Estimates, from a fitted model

For each compound: ML-estimated band gap energy [eV]; ML-estimated Debye characteristic temperature [K]; ML-estimated highest phonon frequency [cm⁻¹]; ML-estimated atomic volume [Å³]
Cr2MgSe4: 1.41, 266, 310, 21.6
TlTbSe3: 1.22, 170, 220, 27.5
Gd2H2O2SeS: 3.12, 273, 1900, 15.27
Au9Bi3Tm2BaO22: 1.83, 269, 660, 13.82
monoclinic HgCu2SeGeS3 (Cm, no. 8): 1.27, 247, 380, 20.6
orthorhombic La3Al0.95In0.05Se6 (Pnnm, no. 58): 1.95, 233, 320, 26.9
Sr1.6Ba0.4ScNbO6: 3.81, 509, 830, 13.35
Si0.8V0.2O2: 3.33, 549, 1200, 12.82
CuLaSrTe3: 1.48, 182, 160, 31.0
CaLa2Ti3S8.5Se1.5: 0.75, 306, 400, 21.6
La0.98Ce0.02P: 0.45, 302, 230, 27.3
Ga1.89Gd0.11O3: 5.04, 541, 770, 10.63
Hg9Cu3Tb4H12S12: 1.70, 196, 1400, 17.12
Bi2HgSe4: 0.60, 149, 180, 27.9
Ni0.6Fe0.4O: 2.75, 518, 460, 9.62
Tl2Hg3Te1.28S2.72: 1.50, 116, 320, 27.4
ZnKN: 1.34, 365, 510, 17.17
PrSeCl: 2.32, 256, 230, 24.9
Ca0.92Ba0.08Ta2O11P2: 4.16, 450, 1200, 13.60
Tl3Sb2Cl9: 2.97, 142, 290, 29.7
Cu2Tl2CaGe3S9: 2.11, 229, 440, 23.1
FeTe0.82S0.18: 0.53, 201, 330, 20.5
K0.2Li0.8Si2N3: 5.96, 919, 1000, 10.17
NaTa2MnS10: 1.45, 230, 530, 22.3